Values estimated by a neural network

NbO6PbSr2 [P2_1/c]
functional: ML-DFT-r2SCAN
formation energy: -2.63 eV per atom